Approximate values from a learned model for known or invented materials (not calculations):

With ML-r²SCAN+rVV10, we obtain for the (102) surface of C5H6ClN3 (P21) a surface energy per unit area of 0.15 J m-2.